Surrogate-model predictions

rutile GeO2, indium-for-germanium substitution complexed with a carbon-for-oxygen substitution | ML-HSE06 | association energy (neutral defects, energy cost of separating the pair) 2.09 eV
ZnGaInO4 (P2/m), titanium-for-gallium substitution complexed with a lithium-for-gallium substitution, modeled as an ordered alloy | ML-predicted HSE06 | association energy ((Li_Ga-Ti_Ga)^{+} formed from Li_Ga^{0} + Ti_Ga^{+}, energy cost of separating the pair) 0.29 eV
β-Ga2O3, sodium interstitial defect complexed with a strontium-for-gallium substitution | estimated HSE06 | association energy (neutral defects, energy cost of separating the pair) 3.9 eV
hexagonal GaN, zinc-for-gallium substitution complexed with a cadmium-for-gallium substitution | ML-predicted HSE06 | association energy ((Cd_Ga-Zn_Ga)^{-} formed from Cd_Ga^{0} + Zn_Ga^{-}, energy cost of separating the pair) 0.26 eV
c-Si, iron interstitial defect complexed with a copper interstitial defect | ML-estimated HSE06 | association energy ((Cu_i-Fe_i)^{2+} formed from Cu_i^{+} + Fe_i^{+}, energy cost of separating the pair) -0.13 eV
baddeleyite (ZrO2), strontium-for-zirconium substitution complexed with a selenium-for-oxygen substitution | surrogate HSE06 | association energy ((Se_O-Sr_Zr)^{4+} formed from Se_O^{4+} + Sr_Zr^{0}, energy cost of separating the pair) 1.56 eV
quartz (SiO2) (P3221), sodium-for-silicon substitution complexed with a hafnium-for-silicon substitution | ML-predicted HSE06 | association energy ((Hf_Si-Na_Si)^{-} formed from Hf_Si^{0} + Na_Si^{-}, energy cost of separating the pair) 1.41 eV
rock-salt TiC (Fm-3m), chromium–vacancy pair moving on the carbon sublattice | estimated r2SCAN | migration barrier 4.65 eV
ferroelectric orthorhombic HfO2, oxygen-site vacancy complexed with a niobium-for-hafnium substitution | ML-HSE06 (remark: shallow levels aren't counted) | (-/0) defect level above the top of the valence band 4.56 eV
alpha-Al2O3 (R-3c), Ba on Al's site next to Zr on Al's site | ML-HSE06 | association energy (Fermi level at the conduction band minimum, energy cost of separating the pair) 0.14 eV
hcp Co (P63/mmc), nickel–vacancy pair moving on the cobalt sublattice | surrogate r2SCAN | migration barrier 0.81 eV
3C-SiC, silicon-site vacancy complexed with a lutetium-for-silicon substitution | ML-HSE06 | association energy (neutral defects, energy cost of separating the pair) 1.41 eV
zinc-blende SiGe (F-43m), antimony-for-silicon substitution complexed with a ruthenium-for-germanium substitution, modeled as an ordered alloy | estimated HSE06 (remark: shallow levels aren't counted) | (0/+) defect level below the bottom of the conduction band 0.3 eV
diamond-cubic Ge (Fd-3m), fluorine substitutional complexed with a chlorine substitutional | surrogate HSE06 | association energy ((Cl_Ge-F_Ge)^{2+} formed from Cl_Ge^{+} + F_Ge^{+}, energy cost of separating the pair) 2.63 eV
HfSiO4 (I41/amd), Sb on Si's site next to a vacancy of Si | ML-HSE06 (remark: shallow levels aren't counted) | (0/+) defect level above the top of the valence band 2.03 eV
CuAu-I ordered InGaAs2 (P-4m2), N on As's site next to Sn on In's site, an ordered alloy | estimated HSE06 | association energy (Fermi level at the valence band maximum, energy cost of separating the pair) -0.16 eV